Estimated by a model fitted to DFT

surrogate HSE06 run on diamond-cubic Ge [Fd-3m], defect pair of a Mn interstitial and a Be interstitial (Mn(i)–Be(i)) finished: complex binding energy (positive if bound) for Be(i)⁰ + Mn(i)⁺¹ ⇌ (Be(i)-Mn(i))⁺¹ = 1.16 eV
ML-predicted HSE06 run on α-SnO [P4/nmm], Cd on Sn's site next to Na on Sn's site finished: complex binding energy (positive if bound) for Cd(Sn)⁰ + Na(Sn)⁻¹ ⇌ (Cd(Sn)-Na(Sn))⁻¹ = 0.09 eV
surrogate HSE06 run on zinc-blende AsGa, defect pair of a Fe interstitial and Si replacing Ga (Fe(i)–Si(Ga)) finished: complex binding energy (positive if bound) for Si(Ga)⁺¹ + Fe(i)⁺¹ ⇌ (Si(Ga)-Fe(i))⁺² = -0.33 eV
ML-estimated HSE06 run on monoclinic HfO2, defect pair of a Ni interstitial and Al replacing Hf (Ni(i)–Al(Hf)) (remark: shallow levels aren't counted) finished: (+1/0) level relative to the valence band maximum = 2.56 eV
ML-predicted HSE06 run on cubic CaF2, defect pair of Sb replacing Ca and O replacing F (Sb(Ca)–O(F)) finished: complex binding energy (positive if bound) for O(F)⁺¹ + Sb(Ca)⁺¹ ⇌ (O(F)-Sb(Ca))⁺² = -0.14 eV
surrogate HSE06 run on θ-Al2O3, diffusion of Al-site W via Al vacancies, doubly negative finished: migration barrier = 3.02 eV
ML-predicted HSE06 run on 4H-CSi [P63mc], defect pair of a N interstitial and Al replacing Si (N(i)–Al(Si)) finished: complex binding energy (positive if bound) for Al(Si)⁻¹ + N(i)⁺¹ ⇌ (Al(Si)-N(i))⁰ = 1.03 eV
estimated r²SCAN run on Ag [Fm-3m], Ga migration by the vacancy mechanism, fcc, on Ag's site, paired with a vacancy of Ag finished: migration barrier = 0.58 eV
ML-predicted HSE06 run on zinc-blende AlAs [F-43m], defect pair of a K interstitial and a missing Al atom (K(i)–v(Al)) (remark: shallow levels aren't counted) finished: (+1/0) level relative to the valence band maximum = 0.27 eV
ML-predicted HSE06 run on alpha-quartz O2Si, defect pair of a native O interstitial and a Fe interstitial (O(i)–Fe(i)) finished: complex binding energy (positive if bound) for Fe(i)⁰ + O(i)⁻² ⇌ (Fe(i)-O(i))⁻² = 0.66 eV
ML-HSE06 run on β-Ga2O3 [C2/m], Cl on O's site next to P on Ga's site finished: complex binding energy (positive if bound) for Fermi energy at the conduction band edge = 0.38 eV
estimated r²SCAN run on rutile O2Ti, migration of the F interstitial, singly negative finished: migration barrier = 0.36 eV
ML-HSE06 run on α-quartz GeO2 [P3121], interstitial F next to interstitial Li finished: complex binding energy (positive if bound) for F(i)⁰ + Li(i)⁺¹ ⇌ (F(i)-Li(i))⁺¹ = 0.4 eV
estimated HSE06 run on cubic In2O3, defect pair of Sc replacing In and Sc replacing In (Sc(In)–Sc(In)) finished: complex binding energy (positive if bound) for Sc(In)⁰ + Sc(In)⁺¹ ⇌ (Sc(In)-Sc(In))⁺¹ = 0.22 eV
estimated HSE06 run on Y2O3 [Ia-3], As migration by the interstitial mechanism, bixbyite, charge +1 finished: migration barrier = 1.1 eV
ML-estimated r²SCAN run on ZnS [F-43m], Hf migration by the vacancy mechanism, zinc-blende, on Zn's site, paired with a vacancy of Zn, charge 0 finished: migration barrier = 1.62 eV
estimated HSE06 run on wurtzite ZnO [P63mc], Zr on Zn's site next to interstitial vanadium (V, which isn't a vacancy) finished: complex binding energy (positive if bound) for Zr(Zn)⁺² + vanadium(i)⁺² ⇌ (Zr(Zn)-vanadium(i))⁺⁴ = -1.61 eV
ML-predicted HSE06 run on rhombohedral LaAlO3 [R-3c], Ni on La's site next to Si on Al's site finished: complex binding energy (positive if bound) for Ni(La)⁻³ + Si(Al)⁺¹ ⇌ (Ni(La)-Si(Al))⁻² = 0.57 eV
ML-HSE06 run on w-AlN, defect pair of a Ni interstitial and Be replacing Al (Ni(i)–Be(Al)) (remark: shallow levels aren't counted) finished: (0/-1) level relative to the valence band maximum = 3.43 eV
estimated r²SCAN run on hcp Ru, diffusion of Ru-site I via Ru vacancies finished: migration barrier = 2.36 eV
estimated HSE06 run on diamond cubic Si [Fd-3m], interstitial Cu next to interstitial F finished: complex binding energy (positive if bound) for Fermi energy at the conduction band edge = 0.75 eV
ML-HSE06 run on tetragonal O2Zr, migration of the Na interstitial, singly positive finished: migration barrier = 1.99 eV
estimated HSE06 run on zircon-type O4SiZr, defect pair of Ga replacing Si and Be replacing Zr (Ga(Si)–Be(Zr)) finished: complex binding energy (positive if bound) for Be(Zr)⁰ + Ga(Si)⁰ ⇌ (Be(Zr)-Ga(Si))⁰ = 1.26 eV
surrogate HSE06 run on cubic Sc2O3 [Ia-3], Ca on Sc's site next to interstitial Na finished: complex binding energy (positive if bound) for Ca(Sc)⁻¹ + Na(i)⁺¹ ⇌ (Ca(Sc)-Na(i))⁰ = 0.37 eV